Task: estimate the ML-r2SCAN+rVV10 with HSE06 band edges result for Cmc21 Sr2Nb2O7(010) on C2/m Ga2O3(100).
Answer: valence offset (film less substrate) -0.4 eV